# Predictions of a model fitted to DFT for possibly hypothetical materials (not simulated directly)

ML-RPBE run on calcium yttrium sulfide Ca3YS4 in Pmmm, (001)-oriented surface finished: H adsorption energy (RPBE) = 0.11 eV
ML-r2SCAN+U run on cadmium manganese oxide Cd3MnO4 in Pm-3m, neutral O vacancy defect, O-rich finished: E_f = 2.95 eV
ML-r2SCAN with HSE06's shift run on a-MgSiON (45.7 at.% Mg, 3.4 at.% Si, 47.3 at.% O and 3.6 at.% N) (remark: a learned potential made the glass; this method failed a lab check) finished: estimated Tauc band gap = 3.77 eV
ML-r2SCAN+rVV10 run on oxygen in C2/c finished: heat of formation = -0.32 eV per atom
ML-r2SCAN+rVV10 run on lithium protactinium bromide Li2PaBr6 in P42/mnm, neutral Li vacancy defect, Li-rich finished: E_f = 2.43 eV
ML-DFT-r2SCAN run on In2Ni10Te20Rh3 in Pmn21 finished: bulk modulus K = 71 GPa
ML-r2SCAN+rVV10 run on Ag3HS2 in R-3m, (10-10) surface, from the bulk band edges finished: ionization energy = 5.87 eV
ML-DFT-r2SCAN run on La2FeZn5 in P4/mmm finished: bulk modulus K = 63 GPa